{"formula": "Ho₂MnO₄", "sg": "Fd3̄m", "xc": "ML-HSE", "remark": "4f levels left out", "estimated band gap E_g [eV]": 3.94}